Machine-learning estimates for real and hypothetical materials (not calculations):

| crystal | symmetry | system | functional | remark | result |
|---|---|---|---|---|---|
| ZnMnGe2O6 | P21/c | - | ML-r²SCAN+U | without LO-TO splitting | highest phonon wavenumber at q = 0 (without LO–TO splitting) 839 cm-1 |
| Hf0.57Al0.21Zr0.12Si0.1O1.9 glass | - | - | ML-r²SCAN+rVV10 | a learned potential made the glass | formation energy -3.5 eV per atom |
| Mo5C6 | P63/mcm, hexagonal | neutral vacant C site (VC), μ_C at the C-rich limit | ML-r2SCAN | - | defect formation energy 0.2 eV |
| K3RbMgBr6 | Cc, monoclinic | - | ML-HSE06 | - | estimated bandgap energy 5.2 eV |
| amorphous Zr0.8Hf0.2O1.22N0.52/4H-SiC insulator-semiconductor interface | - | - | ML-r²SCAN with hybrid band edges | a learned potential made the glass; this method failed a lab check | conduction-band offset ΔE_c (Zr0.8Hf0.2O1.22N0.52 relative to 4H-SiC) -0.3 eV |
| Y2Ag5Zn5 | Pmma, orthorhombic | - | ML-r2SCAN | - | plasma energy 4.6 eV |
| body-centered cubic Ta | - | isolated Ag solute atom | ML-r2SCAN | - | solution energy relative to the elemental solute 1.0 eV |
| W0.59Ta0.08B0.33 glass | - | - | ML-r2SCAN | a learned potential made the glass | ρ 16.2 g/cm^3 |